Approximate values from a learned model for materials that may not exist (not simulated directly)

* amorphous Sn45Ga31Zn24 oxide: ML-r2SCAN+rVV10 (remark: a learned potential made the glass) formation energy -1.79 eV/atom
* body-centered cubic W(110) covered by HoRh(111), coincidence cell 3: ML-r2SCAN+rVV10 (remark: this method failed a lab check) work of separation 4.10 J/m²
* sodium zinc oxide (Na₂Zn₂O₃) (P4₁2₁2): ML-r2SCANh energy of formation -1.59 eV/atom
* CaSnO₃/LaₓY₁₋ₓScO₃ (x = 0.5) heterostructure grown on Ba₀.₅Sr₀.₅Zr₀.₅Ti₀.₅O₃(001): an ML model of a dielectric-dependent hybrid + spin-orbit coupling (remark: this method failed a lab check) electron barrier from the first layer into the second 2.45 eV
* CuF₉HHfK₂ (Pc), 300 K: ML-r²SCAN isotopically pure lattice thermal conductivity 0.76 W/(m K)
* MgP₂Sb₂ (P6₃/mmc): ML-HSE06 predicted band gap 0.00 eV
* KHg(CN)2F (Cmcm): ML-r2SCAN+rVV10 (remark: without LO-TO splitting) top optical phonon 2273 cm-1
* a-(GeO₂)₀.₅₉₈(SiO₂)₀.₂₅₃(Bi₂O₃)₀.₀₈₆(La₂O₃)₀.₀₆₃: ML-r2SCAN with HSE06's shift (remark: a learned potential made the glass; this method failed a lab check) predicted Tauc gap 4.81 eV